Estimates, from a fitted model

For each compound: ML-estimated thermal conductivity κ [W/(cm K)]; ML-estimated bulk modulus K [GPa]
B7Co12Fe2 = 0.172 242
OSe2Tb2 [Immm, orthorhombic] = 0.0205 83
CoK6Te2 = 0.0116 13.2
Ti0.7Zr0.3C = 0.338 231
Ga2Sb6Sr5 = 0.0109 40.0
CsNa5Te3 = 0.0121 17.9
Be3LiReS7 = 0.0323 53
LaNi2Ge1.62P0.38 = 0.146 115
Gd0.91Sc0.09VO4 = 0.073 126
sulfur monoxide = 0.0433 9.1
CsMgPrSe3 = 0.0089 24.3
F16RbTa3 = 0.0120 14.9
Mo3Na6O20Sn4 = 0.0251 81
Al2As2Cu16Ir = 0.258 135
BeFe2Ge3N6 = 0.100 187
RbZnBi = 0.0187 25.0
GeLi2Te3 = 0.0163 22.9
AgBiOV = 0.0447 78
MgS5Zn4 = 0.058 73
AgCdErP2 [P-3m1, trigonal] = 0.0191 73
InAg3S3 = 0.00343 45.1
Fe8O8V = 0.0391 163
Cd2S3SeSn = 0.0132 33.0
Gd2O11Si4 = 0.0317 102
Ba0.29Sr0.71SnO3 = 0.0322 167
AlGe2HO6 = 0.054 72
Na3Pb4 = 0.119 23.5
O2P = 0.050 25.5
TaNi6Sn6 = 0.199 133
CeClO11Y5 = 0.0348 137
Ca0.24Sr0.76Co1.92As2 = 0.125 64
NbCd2Bi2 = 0.0472 60